Estimated by a model fitted to DFT

{"formula": "film of cubic ScAl3(100) on monoclinic Al2O3(100)", "xc": "surrogate r2SCAN+rVV10", "remark": "this method failed a lab check: work of separation", "W_sep [J/m²]": 0.71}
{"formula": "film of rhombohedral Bi(01-12) on hexagonal ZrTe(11-20)", "xc": "surrogate r2SCAN+rVV10", "W_sep [J/m²]": 1.18}
{"formula": "film of hexagonal ZrTe(10-11) on rhombohedral TlSbTe2(11-20)", "xc": "surrogate r2SCAN+rVV10", "remark": "this method failed a lab check: work of separation", "W_sep [J/m²]": 1.58}
{"formula": "film of tetragonal Zr2Si(211) on tetragonal NdOBr(001)", "xc": "surrogate r2SCAN+rVV10", "remark": "this method failed a lab check: work of separation", "W_sep [J/m²]": 0.52}
{"formula": "film of W(111) (Pm-3n) on orthorhombic Li2PdO2(001)", "xc": "surrogate r2SCAN+rVV10", "remark": "this method failed a lab check: work of separation", "W_sep [J/m²]": 2.32}
{"formula": "film of orthorhombic BaAg2(011) on tetragonal Mo3B2(100)", "xc": "surrogate r2SCAN+rVV10", "W_sep [J/m²]": 2.13}
{"formula": "film of cubic MgCu2(110) on hexagonal Ru(10-11)", "xc": "surrogate r2SCAN+rVV10", "W_sep [J/m²]": 3.91}
{"formula": "film of cubic HfC(100) on cubic SrZrO3(100)", "xc": "surrogate r2SCAN+rVV10", "remark": "this method failed a lab check: work of separation", "W_sep [J/m²]": 1.51}
{"formula": "film of hexagonal Hf5Ge3(10-10) on orthorhombic Ir2Si(001)", "xc": "surrogate r2SCAN+rVV10", "W_sep [J/m²]": 4.84}
{"formula": "film of rhombohedral KLaS2(10-14) on tetragonal CaHBr(001)", "xc": "surrogate r2SCAN+rVV10", "W_sep [J/m²]": 0.23}
{"formula": "film of rhombohedral Ni3S2(10-11) on cubic Na(100)", "xc": "surrogate r2SCAN+rVV10", "W_sep [J/m²]": 1.25}
{"formula": "film of cubic LiBr(100) on cubic PtAs2(100)", "xc": "surrogate r2SCAN+rVV10", "W_sep [J/m²]": 0.26}
{"formula": "film of tetragonal Ta2Se(001) on cubic CaF2(111)", "xc": "surrogate r2SCAN+rVV10", "remark": "this method failed a lab check: work of separation", "W_sep [J/m²]": 0.34}
{"formula": "film of tetragonal AgGaSe2(101) on rhombohedral Sr2NBr(0001)", "xc": "surrogate r2SCAN+rVV10", "W_sep [J/m²]": 0.42}
{"formula": "Fd-3m TiW(111) [bcc (111)] on P4/mbm V3B2(110)", "xc": "surrogate r2SCAN+rVV10", "W_sep [J/m²]": 5.27}
{"formula": "film of hexagonal LaGa2(0001) on tetragonal BaO2(001)", "xc": "surrogate r2SCAN+rVV10", "remark": "this method failed a lab check: work of separation", "W_sep [J/m²]": 5.59}
{"formula": "I41/amd YSi2(001) on C2/m Nb6C5(021)", "xc": "surrogate r2SCAN+rVV10", "W_sep [J/m²]": 2.53}
{"formula": "film of tetragonal ZrAl3(001) on cubic LaPt2(100)", "xc": "surrogate r2SCAN+rVV10", "W_sep [J/m²]": 3.53}
{"formula": "film of monoclinic Al2O3(100) on orthorhombic Pb2OClF(010)", "xc": "surrogate r2SCAN+rVV10", "W_sep [J/m²]": 0.34}
{"formula": "P6/mmm VB2(10-12) on P4/mmm MnAl(001)", "xc": "surrogate r2SCAN+rVV10", "W_sep [J/m²]": 4.47}
{"formula": "film of tetragonal FePt(001) on cubic ErAs(100)", "xc": "surrogate r2SCAN+rVV10", "W_sep [J/m²]": 2.61}
{"formula": "Pm-3n Nb3Pt(110) on Fmmm Cs2P3(001)", "xc": "surrogate r2SCAN+rVV10", "remark": "this method failed a lab check: work of separation", "W_sep [J/m²]": 0.63}
{"formula": "film of TaN(11-20) (P-62m) on trigonal Te(10-10)", "xc": "surrogate r2SCAN+rVV10", "remark": "this method failed a lab check: work of separation", "W_sep [J/m²]": 0.41}
{"formula": "film of cubic Pd(100) on cubic TbZn(110)", "xc": "surrogate r2SCAN+rVV10", "W_sep [J/m²]": 4.19}